README: all listed values are machine-learned estimates of what the stated method would give and should not be cited as calculations or measurements. Some random noise has been added.

Property: bulk-to-interface transfer energy (dopant energy at the best interface site minus that in the semiconductor); system: an extra Ni atom between lattice sites at the interface of Pd2Ge on Ge(111) (remark: an idealized interface); ML-predicted r2SCAN value: -2.20 eV.
The entry for the P-on-Si substitution at the plane of contact between Nb5Si3 and SiGe(001) (remark: an idealized interface) records the ML-predicted r2SCAN segregation energy as -1.5 eV.
ML-predicted r2SCAN | the Hf_i defect at the interface between Nb5Si3 and Ge(111) (remark: an idealized interface) | segregation energy (negative when the best interface site is more stable than a site inside the semiconductor) | -2.8 eV
For the S_i defect where Zr5Si3 (Mn5Si3 type) meets Si(111) (remark: an idealized interface), ML-predicted r2SCAN gives the segregation energy as -5.5 eV.
